Properties predicted by machine learning (not calculations)

Task: estimate the ML-r2SCAN result for an ErH₂ contact to In₂AsP(110).
Answer: specific interfacial energy -0.11 J m-2

Q: What does ML-r2SCAN give for a ScAl₃ contact to Cd₂SeTe(110)?
A: The specific interfacial energy is 0.37 J m-2.

Task: estimate the ML-r²SCAN+rVV10 result for amorphous BSrOxNy (B:Sr = 69:31, O:N = 89:11) (remark: a learned potential made the glass).
Answer: formation energy per atom (E_form) -2.62 eV per atom

Q: What does ML-r²SCAN+rVV10 give for YZr₂Zn (P4/mmm, #123)?
A: The shear modulus of elasticity is 41.0 GPa.

Q: What does ML-r²SCAN+rVV10 give for bilayer AlGeSe (remark: this method failed a lab check)?
A: The interfacial work of separation is 0.241 J m-2.

Q: What does ML-r²SCAN+rVV10 give for Ti₂Ni₃Bi₃ (P4/nmm, #129)?
A: The heat of formation is -0.21 eV per atom.

Task: estimate the ML-HSE06 + SOC result for a Cd₀.₆₂₅Zn₀.₃₇₅Se/Ga₀.₁₂₅In₀.₈₇₅P heterostructure, coherently strained to (001)-oriented InP (remark: this method failed a lab check).
Answer: E_v(Zn₀.₃₇₅Cd₀.₆₂₅Se) - E_v(In₀.₈₇₅Ga₀.₁₂₅P) -0.37 eV

Q: What does ML-r²SCAN with HSE06's shift give for amorphous Ge₀.₂₈Se₀.₂₅S₀.₄₇ (remark: a learned potential made the glass; this method failed a lab check)?
A: The estimated E_Tauc is 2.10 eV.

Task: estimate the ML-r2SCAN result for amorphous Si79B13Ti8 oxide (remark: a learned potential made the glass).
Answer: static relative permittivity 4.05

Task: estimate the ML-r²SCAN+D4 result for a (0001)-oriented surface of Sc₄Bi₂C₃Br₆ (P3̄m1, #164).
Answer: IP 5.43 eV

Q: What does ML-r²SCAN on a learned potential's paths give for interstitial Ni diffusion in CsNi₄Ge₃ (P4/mmm, #123) (path: the easiest)?
A: The migration barrier is 0.69 eV.

Task: estimate the ML-r²SCAN+rVV10 result for La₅GaSe₈ (I4̄, #82).
Answer: conduction-band effective mass 0.78 mₑ

Task: estimate the ML-r²SCAN+rVV10 result for Al2Te2S (Imm2) (at 300 K).
Answer: isotopically pure lattice thermal conductivity 7.7 W/m-K

Q: What does ML-r2SCAN give for a (0001)-oriented surface of Ce₂ThCr₁₄Pd₆C₉ (R3̄m, #166)?
A: The r²SCAN ΔE_ads(F) is -1.98 eV.

Task: estimate the ML-r2SCAN result for LaCuZn₄ (Pm3̄m, #221).
Answer: estimated band gap 0.00 eV

Q: What does an ML model of a dielectric-dependent hybrid + SOC give for a β-Al₁.₅In₀.₂₅Ga₀.₂₅O₃/β-Al₁.₂₅In₀.₂₅Ga₀.₅O₃ heterostructure, coherently strained to (2̄01)-oriented β-Al₁.₂₅Ga₀.₇₅O₃ (remark: this method failed a lab check)?
A: The E_v(β-Al₁.₅In₀.₂₅Ga₀.₂₅O₃) - E_v(β-Al₁.₂₅In₀.₂₅Ga₀.₅O₃) is -0.06 eV.

Task: estimate the ML-r²SCAN+rVV10 with HSE06 band edges result for InBr(010) on top of hexagonal ZnS(101̄0), fit 3.
Answer: E_v(InBr) - E_v(ZnS) 1.34 eV

Q: What does ML-r²SCAN+rVV10 with HSE06 band edges give for ML GaSe/Cr(110) (remark: this method failed a lab check)?
A: The n-type barrier height is 0.93 eV.

Q: What does ML-r2SCAN give for La₂MnIr₃ (Cmcm, #63)?
A: The estimated band gap is 0.00 eV.

Q: What does ML-r2SCAN give for the a-HfSiO₄/crystalline Hf₃TaN₄ interface, with 4.5 interfacial O atoms per nm² (remark: a learned potential made the glass)?
A: The W_sep (unrelaxed) is 3.81 J m-2.

Task: estimate the ML-r²SCAN+rVV10 result for BaY₂As (P4/mmm, #123).
Answer: shear modulus of elasticity 22.1 GPa

Task: estimate the ML-r²SCAN with hybrid band edges result for a-Y₀.₆Nb₀.₄O₁.₉ on 3C-SiC (remark: a learned potential made the glass; this method failed a lab check).
Answer: conduction band offset (CBO, Y₀.₆Nb₀.₄O₁.₉ relative to 3C-SiC) 1.67 eV

Q: What does ML-r²SCAN+rVV10 give for amorphous AlBaOxNy (Al:Ba = 93:7, O:N = 83:17) (remark: a learned potential made the glass)?
A: The E-modulus is 148 GPa.

Task: estimate the ML-HSE06 + SOC result for a CdTe/In₀.₁₂₅Al₀.₈₇₅As₀.₁₂₅P₀.₀₆₂₅Sb₀.₈₁₂₅ heterostructure, coherently strained to (001)-oriented ZnTe (remark: this method failed a lab check).
Answer: E_c(In₀.₁₂₅Al₀.₈₇₅As₀.₁₂₅P₀.₀₆₂₅Sb₀.₈₁₂₅) - E_c(CdTe) 0.44 eV